Surrogate-model predictions

When hexagonal NbB<sub>2</sub> (0001) on tetragonal MnIr (112) is calculated with ML-predicted r²SCAN+rVV10, the separation work is 4.77 J m-2.
When B2 YAg (110) on cubic BaSnO<sub>3</sub> (100) is calculated with ML-predicted r²SCAN+rVV10 (remark: this method failed a lab check: work of separation), the separation work is 3.39 J m-2.